Surrogate-model predictions

When Hf (0001) [P6_3/mmc] deposited on Pt2Si3 (0001) [P6_3/mmc] is calculated with estimated r2SCAN+rVV10, the W_sep is 3.89 J/m^2.
We ran estimated r2SCAN+rVV10 on ZnP2 (001) [P4_32_12] deposited on GeAsSe (001) [Pnna] and found that its W_sep is 0.35 J/m^2.
When HfB2 (0001) [P6/mmm] deposited on LaRhO3 (100) [Pnma] is calculated with estimated r2SCAN+rVV10 (remark: this method failed a lab check: work of separation), the W_sep is 6.11 J/m^2.
When Ge (100) [Fd-3m] deposited on SnF4 (001) [I4/mmm] is calculated with estimated r2SCAN+rVV10, the W_sep is 1.29 J/m^2.
When PtTe2 (0001) [P-3m1] deposited on Mo5Ge3 (110) [I4/mcm] is calculated with estimated r2SCAN+rVV10, the W_sep is 1.75 J/m^2.
When SmRh (110) [Pm-3m] deposited on Hf2N2S (01-11) [P-3m1] is calculated with estimated r2SCAN+rVV10 (remark: this method failed a lab check: work of separation), the W_sep is 1.92 J/m^2.
We ran estimated r2SCAN+rVV10 on Ba2ZnN2 (110) [I4/mmm] deposited on MgMoN2 (10-10) [P6_3/mmc] and found that its W_sep is 1.64 J/m^2.
When Li (110) [Im-3m] deposited on Os (0001) [P6_3/mmc] is calculated with estimated r2SCAN+rVV10, the W_sep is 2.87 J/m^2.
When Zr (10-10) [P6_3/mmc] deposited on NiSi2 (111) [Fm-3m] is calculated with estimated r2SCAN+rVV10, the W_sep is 3.66 J/m^2.
We ran estimated r2SCAN+rVV10 on Fm-3m KCl(110) on P63/mmc SrCuAs(10-10) and found that its W_sep is 0.44 J/m^2.
We ran estimated r2SCAN+rVV10 on CoAl (110) [Pm-3m] deposited on Ru5Si3 (100) [Pbam] and found that its W_sep is 4.16 J/m^2.
When IrGe (001) [Pnma] deposited on Cs2ZrCl6 (100) [Fm-3m] is calculated with estimated r2SCAN+rVV10 (remark: this method failed a lab check: work of separation), the W_sep is 0.27 J/m^2.
We ran estimated r2SCAN+rVV10 on Sc5Si3 (0001) [P6_3/mcm] deposited on Cu2CdSiSe4 (010) [Pmn2_1] (remark: this method failed a lab check: work of separation) and found that its W_sep is 2.13 J/m^2.
We ran estimated r2SCAN+rVV10 on Ni3Sn4 (20-1) [C2/m] deposited on LaH2 (111) [Fm-3m] and found that its W_sep is 1.82 J/m^2.
When the CoAl (110)/HfGeO4 (001) interface is calculated with estimated r2SCAN+rVV10 (remark: this method failed a lab check: a work of adhesion's change between two substrates), the W_sep is 1.56 J/m^2.
We ran estimated r2SCAN+rVV10 on MgAu (111) [Pm-3m] deposited on CuAu3 (110) [Pm-3m] and found that its W_sep is 2.71 J/m^2.